Learned estimates of DFT results (not calculations).

We ran ML-RPBE on the (111) surface of TiIn2Sn [P4/mmm] and found that its RPBE-calculated oxygen adsorption energy ΔE_O* is -0.99 eV.
When Cu3Co2GeSbP(131) [#5] is calculated with ML-RPBE, the ΔE_OOH* (RPBE) is 3.42 eV.